# Approximate values from a learned model for materials that may not exist (not first-principles results)

Task: estimate the ML-r²SCAN+rVV10 result for a film of tetragonal Hg2GeSe4 (001) on hexagonal BaAgP (0001) (remark: this method failed a lab check).
Answer: W_sep 1.09 J m⁻²

Task: estimate the ML-RPBE result for the (100) surface of Ho6WO12 [I-43d].
Answer: adsorption energy of NH3 calculated with the RPBE functional -1.07 eV